Estimates, from a fitted model

For each compound: ML-estimated mean atomic volume [Å³ per atom]; ML-estimated formation enthalpy [eV/atom]; ML-estimated shear modulus [GPa]
TbAsS4 | 23.3, -1.02, 19.9
Fe1.04Te0.9S0.1 | 20.8, -0.18, 20.4
KLaGe6O15 | 14.12, -2.21, 34.2
CdH12C3Br4N2 | 13.31, -0.39, 6.3
Al3InB | 16.45, -0.02, 39.3
MnCu4Sb2S8 | 20.4, -0.40, 23.1
Ba3YInSe6 | 29.8, -1.93, 22.3
Ba2Zn2As3 | 26.3, -0.90, 29.7
Sm3TlO6 | 15.18, -3.04, 54
scandium iodide (ScI3) | 38.3, -1.40, 9.2
CeCuAs2 | 20.0, -0.94, 43.4
TiS2Br12 | 33.1, -0.50, 4.82
SnAsN4S6O2F6 | 18.47, -0.86, 6.5
Na3AlAs2 | 24.2, -0.63, 15.2
Na1.88K0.12NiO2 | 12.79, -1.49, 33.0
I4/mcm ZnCuF4 | 11.29, -2.25, 34.9
K2SrTa2S7 | 25.2, -1.48, 20.4
Sr2Al4SbAgSe10 | 25.6, -1.13, 18.1
Rb3AgAs4Se8 | 29.9, -0.56, 9.6
SrNdCu2O5 | 12.43, -2.19, 68
HO5SeBrAs3F | 16.68, -1.17, 11.8
GdFe3N4 | 11.25, -0.59, 73
Nb5As7S30 | 23.7, -0.47, 12.7
Ba3SnI2 | 45.4, -1.52, 11.5
Mg2V2H8C2N2O7 | 10.29, -1.37, 21.3
Pmn21 WF2 | 13.46, -1.91, 34.2
Bi2Te2SeS10 | 25.3, -0.12, 13.5
Y3Ga3Sb4 | 24.5, -0.84, 40.5
Rb4Sb9Te9 | 37.6, -0.40, 9.8
Mg5Ge16Pt10 | 17.49, -0.50, 49.2
Er4Fe2Si4SeO18 | 12.15, -3.03, 57
GeLaNO2 | 14.74, -2.26, 57